A fitted model's guesses for known or invented materials (not first-principles results)

ML-r2SCAN run on Sc2IrRu3Zn4 (space group P-4m2) finished: bulk modulus (K) = 155 GPa
ML-r2SCAN run on Nb6PtAg (space group Pm-3) finished: bulk modulus (K) = 196 GPa
ML-r2SCAN run on Ti2PdAu3 (space group Amm2) finished: bulk modulus (K) = 168 GPa
ML-r2SCAN run on Pt9InSb2 (space group P4/mmm) finished: bulk modulus (K) = 211 GPa
ML-r2SCAN run on CaLaNi4Sn2 (space group P-6m2) finished: bulk modulus (K) = 68 GPa
ML-r2SCAN run on ScMnRh6 (space group P4/mmm) finished: bulk modulus (K) = 209 GPa
ML-r²SCAN+U run on Sr2CaV6O12 (space group Imm2) finished: bulk modulus (K) = 165 GPa
ML-r²SCAN+rVV10 run on Sr6Mg4NiIr3 (space group P21/m) finished: bulk modulus (K) = 35 GPa
ML-r²SCAN+rVV10 run on Ce4As3Ca (space group Pmmm) finished: bulk modulus (K) = 53 GPa
ML-r2SCAN run on CaMoTeO6 (space group P-421m) finished: bulk modulus (K) = 51 GPa
ML-r2SCAN run on Nd3Pd6Sb5 (space group Pmmn) finished: bulk modulus (K) = 105 GPa
ML-r²SCAN+rVV10 run on Tb6Sb2Te3S9 (space group I222) finished: bulk modulus (K) = 59 GPa
ML-r²SCAN+U run on InVSbO6 (space group C2/c) finished: bulk modulus (K) = 167 GPa
ML-r2SCAN run on Sr2YNiPO3 (space group P4/nmm) finished: bulk modulus (K) = 96 GPa
ML-r2SCAN run on Al6Cu5P2PbO20 (space group P-3) finished: bulk modulus (K) = 169 GPa
ML-r2SCAN run on BaGaBr6 (space group Fm-3m) finished: bulk modulus (K) = 22 GPa
ML-r2SCAN run on ZrAu6Mg (space group P4/mmm) finished: bulk modulus (K) = 140 GPa
ML-r2SCAN run on Ni2CoPt4Cu (space group P4mm) finished: bulk modulus (K) = 230 GPa
ML-r2SCAN run on MgTiCuFe (space group P4mm) finished: bulk modulus (K) = 87 GPa
ML-r2SCAN run on Nb9Sn4C6 (space group R-3m) finished: bulk modulus (K) = 176 GPa
ML-r2SCAN run on SrLaMnAlO6 (space group F-43m) finished: bulk modulus (K) = 201 GPa
ML-r2SCAN run on La4As3N (space group P-43m) finished: bulk modulus (K) = 65 GPa
ML-r2SCAN run on Y4Ge5Sn2 (space group P2/m) finished: bulk modulus (K) = 72 GPa
ML-r²SCAN+rVV10 run on Ca4ScPt5 (space group I4/mmm) finished: bulk modulus (K) = 86 GPa